ML-r2SCAN gives OsPtRh (Cmcm) a ρ × λ (best axis) of 5.13 ×10⁻¹⁶ Ω m².

ML-HSE06 gives CdF2O(010) (P1) (from the bulk band edges) an EA of 4.72 eV.

ML-r2SCAN predicts that AgAlGe3O8 (P-1) (T = 300 K) has a specific-heat-weighted anharmonic phonon linewidth in percent of frequency of 4.93.

ML-r2SCAN gives CuO5Ti2 (P-1) a FM stabilisation energy against the most favourable competing order of -8 meV per magnetic atom.

ML-r2SCAN predicts that YTlRhPt (F-43m) has a resistivity–mean free path product (ρλ) of 10.3 ×10⁻¹⁶ Ω m².

ML-r2SCAN gives In3Y5(11-20) (P63/mcm) a half the trace of the surface stress tensor (tensile positive) of 0.41 N/m.

ML-r2SCAN with HSE06 band edges gives Sc3CoC4 deposited on Si(001), with segregated Au (remark: this method failed a lab check) a barrier height Φ_Bp of 0.74 eV.

ML-r2SCAN gives SrCaIn2Si6Sn2 (Fmmm) a reflectivity (450 nm) of 55.7 %.